We used a machine-learned model to estimate what the named method would give for every value below; these are not calculations or measurements. Some random noise has been added.

Evaluating the work of separation (relaxed, with the impurity staying on whichever surface gives the lower energy) for a film of CuZn(110) on wurtzite-type GaN(10-10) with 0.19 ML of Cl at the interface (remark: this method failed its lab check) with ML-predicted r2SCAN+rVV10 gives 1.1 J/m².
For the impurity-modified work of separation for Sr(001) on litharge-type SnO(001) with 3.5e14 atoms/cm² of H trapped beneath the film (remark: this method failed a lab check: a work of adhesion's change between two substrates), the ML-predicted r2SCAN+rVV10 value is 0.6 J/m².
Estimated interfacial work of separation (both surfaces relaxed, impurity retained by the one that binds it more strongly) for Ta(110) on rock salt-type ZrN(001) with Zr at 2/3 monolayer coverage between them (remark: not checked against measurements) (ML-predicted r2SCAN): 2.6 J/m².
We report the ML-predicted r2SCAN relaxed work of separation (impurity left on the energetically preferred surface) for the Ag(111)/Hf-ended aluminium diboride-type HfB2(0001) junction incorporating 1.7 C atoms per square nanometre (remark: not checked against measurements) as about 3.1 J/m².
At the ML-predicted r2SCAN+rVV10 level, the interfacial work of separation (both surfaces relaxed, impurity retained by the one that binds it more strongly) for MoO2(010) (tugarinovite structure) covered first with F at an areal density of 8.7 nm^-2 and then with Re(0001) (remark: this method has passed no lab check, and failed one on pairs that react) is about 2.1 J/m².
Using ML-predicted r2SCAN+rVV10, we find that the relaxed separation work for the interface between K(110) and TaN-ended tungsten carbide-type TaN(10-11) containing 2.83 ML of H (remark: this method has passed no lab check, and failed one on pairs that react) is 1.8 J/m².
For the Bi(0001)/GaN(10-10) (wurtzite structure) stack with 8.4 H atoms per square nanometre between the layers (remark: this method failed its lab check), ML-predicted r2SCAN+rVV10 gives the work of separation as 0.3 J/m².
For the Cd(0001)/HfO2(110) (polar orthorhombic hafnia structure) stack with 5.5e14 Mg atoms per square centimetre between the layers (remark: not checked against measurements), ML-predicted r2SCAN gives the relaxed separation energy per unit area as 1.3 J/m².
[ML-predicted r2SCAN+rVV10] The relaxed work of separation for an interface holding a sheet density of 1.2e15 Ti atoms per cm² between Cu(111) and Cu2O(111) (cuprite structure) (remark: this method failed a lab check: a work of adhesion's change between two substrates) is about 2.18 J/m2.
